Estimates, from a fitted model

# ML-estimated band gap [eV]; ML-estimated melting temperature T_m [kelvin]
K2PdBr1.04Cl2.96 = 1.8 742
Fe2.5Ca0.5O4 = 1.8 1691
Yb0.85Eu0.15KO2 = 4.2 1959
CaO6PbTe (P312) = 2.9 1580
TiTl6As2Se8 = 1.2 687
Al(BiS2)2 = 1.4 1083
K2MgSi3Se8 = 3.0 926
Zn0.87Co0.13S = 2.9 1613
SrBi2O4 = 3.1 1174
Cs3TbSmScO6 = 4.4 1801
Ag1.79Tl0.01S = 1.2 1023
Te0.25Ga0.75 (P3121, no. 152) = 1.0 683
Au0.6336Ag0.0064Hg0.13Ga0.23N = 1.3 998
In1.56Ga0.44FeSe4 = 1.3 1177
Cu0.9Ag2.1PSe4 = 1.5 899
Cs4CuBi0.02Sb1.98Br12 = 1.3 784
Si0.05Mo0.95Se2 = 1.5 1487
Se2AuCl (Cmcm, no. 63) = 1.3 629
NaTbSe4 = 1.6 1138
Rb0.04Cs0.06In2.1Cd0.8Te4 = 1.2 1034
KO3Sb0.04Ta0.96 (Pm-3m, no. 221) = 3.5 2139
NaYb0.8Gd0.2S2 = 2.5 1637
Zn0.96In0.04S = 3.5 1794
ErOBr0.68I0.32 = 4.8 1695